Estimated by a model fitted to DFT

estimated HSE06 gives the vanadium interstitial complexed with the N interstitial in baddeleyite-type HfO₂ a binding energy of the complex for Nᵢ (q = +2) + vanadiumᵢ (q = +3) ⇌ (Nᵢ–vanadiumᵢ) (q = +5) (positive = bound) of -1.08 eV.